Estimates for ideal, clean interfaces

According to estimated r²SCAN+rVV10, orthorhombic Ga (111) with a cubic Mo3Ge (110) overlayer has a W_sep of 4.3 J/m². At the estimated r²SCAN+rVV10 level, P213 FeSi(110) on P42/mnm MnO2(110) shows a W_sep of 2.2 J/m². According to estimated r²SCAN+rVV10, R-3m Sb(0001) on P2/c YTaO4(010) (remark: this method failed a lab check: work of separation) has a W_sep of 0.4 J/m². At the estimated r²SCAN+rVV10 level, I4/mcm CoSn2(100) on P21/m MoTe2(001) shows a W_sep of 0.6 J/m².